Rough figures, taken from calculations and perturbed at random.

The short answer is that the approximate r2SCAN vacancy formation energy E_f for vacancy-assisted diffusion of substitutional Co on Cu sites in fcc Cu is 0.76 eV.
Going by approximate r2SCAN, the energy of the substitutional solute deep inside the Ge region, relative to the primary interface site for C in place of Ge at the interface of GaAs on Ge(001) (1.55×10¹⁴ per cm²) should be 0.34 eV.
For reference, the approximate PBE0 pair binding energy (energy cost of separating the pair) for Si(Al)′ + Zn(Al)′ -> (Si(Al)–Zn(Al))′′ for Si on Al's site next to Zn on Al's site in alpha-Al2O3 (R-3c) is 0.29 eV.
For reference, the approximate r2SCAN+rVV10 with HSE06 band edges conduction band offset Ec(Ca3PN) − Ec(TeO2) for the cubic antiperovskite Ca3PN (100)/tetragonal tellurium dioxide (101) interface is 0.99 eV.
With exchange and correlation described by approximate r2SCAN+rVV10 with HSE06 band edges, the conduction band offset Ec(MoSTe) − Ec(MoTeSe) for a MoSTe/MoTeSe heterobilayer is about 1.30 eV.
For the pair binding energy (energy cost of separating the pair) for EF at the CBM for the In(Zn)–Cl(Se) pair in sphalerite ZnSe, the approximate HSE06 value is 0.97 eV.
The predicted metastable trap level Et − Ev (0/-) for the H(i)–Y(Hf) pair in m-HfO2, using approximate HSE06, is 5.11 eV.
Approximate r2SCAN (Ansatz, on a learned potential's structure, coarse mesh) grain boundary segregation energy per defect for a vacancy-containing (11-24) GB in Ru (tight site vacant): -2.17 eV.
In the approximate r2SCAN description of Au-doped hcp-Co at 650 K, the E_seg at the most stable site is about -0.69 eV.
The pair binding energy (energy cost of separating the pair) for Ga(Si)^× + Sn(Si)^× -> (Ga(Si)–Sn(Si))^× for Ga on Si's site next to Sn on Si's site in α-quartz SiO2 (P3221), according to approximate r2SCAN, is 0.1 eV.
Going by approximate r2SCAN, the pair binding energy (energy cost of separating the pair) for O(P)^• + Va(Ga)′ -> (O(P)–Va(Ga))^× for the Va(Ga)–O(P) pair in cubic GaP (remark: v_Ga can rearrange into a lower defect) should be 1.9 eV.
For He migration by the interstitial mechanism in ZrSiO4 (I41/amd, zircon-type, charge 0), approximate r2SCAN gives the upper-bound migration barrier for 3D percolation as about 0.27 eV.
The table lists the approximate HSE06 + spin-orbit coupling valence band offset Ev(AlN) − Ev(Al0.3125Ga0.6875N) for the aluminum nitride/Ga0.6875Al0.3125N heterojunction, coherently strained to (0001)-oriented AlN (remark: this method failed a lab check: barrier for holes) as -0.63 eV.
If you need the interfacial segregation energy relative to bulk In0.5Al0.5P for In0.5Al0.5P on In0.5Ga0.5P(001) with F incorporated interstitially at the interface (0.78×10¹⁴ per cm²), approximate r2SCAN gives -0.1 eV.
Question: For N in place of Ge or Si at the interface of Si0.75Ge0.25 on Si(110) (1.19×10¹⁴ per cm²) (remark: another sort of site lies lower; the alloy is an ordered stand-in), what is the segregation energy relative to bulk silicon in approximate HSE06? Answer: about -0.2 eV.
We consider F on O's site next to Si on Sc's site in cubic Sc2O3 (Ia-3), for which the approximate HSE06 trap depth Ec − Et (0/2-) is about 0.28 eV.
The approximate HSE06 value of the pair binding energy (energy cost of separating the pair) for neutral defects for the S(O)–Al(Si) pair in alpha-quartz SiO2 is 1.77 eV.
